ML estimates for materials that may not exist:

We ran ML-HSE06+SOC on GaAs/ZnSe0.8125Te0.1875 on GaAs0.625P0.375(110) (remark: this method failed a lab check) and found that its ΔE$_c$ (ZnSe$_{0.8125}$Te$_{0.1875}$ relative to GaAs) is 0.06 eV.